Approximate values from a learned model for real and hypothetical materials (not first-principles results)

Q: What does ML-r²SCAN give for cubic Co<sub>2</sub>NiSe<sub>4</sub> (Fd-3m, No. 227)?
A: The ρ(300 K) is 50 μΩ cm.